A fitted model's guesses for real and hypothetical materials.

ML-r²SCAN+rVV10 gives a-(In2O3)0.421(SnO2)0.496(Ga2O3)0.083 (remark: a learned potential made the glass) an energy of formation from the elements of -1.79 eV/atom. ML-DFT (r2SCAN) gives amorphous Zr47Mo42Ni11 (remark: a learned potential made the glass; the modulus is about 15% above a fully relaxed glass's) a Young's modulus E of 92 GPa. ML-r²SCAN+rVV10 gives a film of TiAl3(001) on InGa3N4(010) [wurtzite (11-20)] (remark: this method failed a lab check) a work of separation per unit area of 2.96 J/m^2. ML-r²SCAN+rVV10 predicts that amorphous 30.6In2O3·50.7SnO2·18.7Al2O3 (remark: a learned potential made the glass) has a density of 6.04 g/cm3. ML-DFT (r2SCAN) gives PtMnSi (F-43m) a plasma frequency ωp of 6.05 eV. ML-DFT (r2SCAN) predicts that the (12-32) face of PdZr8La21O10 (R-3m) has a surface formation energy of 1.00 J/m^2. ML-DFT (r2SCAN) gives Cu9Pt9Co2 (Pm) a plasma frequency ωp of 4.60 eV. ML-r²SCAN+rVV10 predicts that CsRbNa2Cd2S4 (Cc) has a CBM effective mass of 0.30 m_0. ML-DFT (r2SCAN) gives the Ti2Pd3/AlGaAs2(001) metal-semiconductor junction an interface energy E_int of 0.48 J/m^2. ML-r²SCAN+rVV10 predicts that monolayer MoTe2 on Pt3Sn(111) has an energy per unit area to separate the interface into unrelaxed slabs of 1.14 J/m^2. ML-r²SCAN+rVV10 predicts that Sn3SrCl8 (P1) has a hole effective mass of 1.83 m_0. ML-r²SCAN+U predicts that RaScNiF7 (C2) has a CBM effective mass of 32 m_0.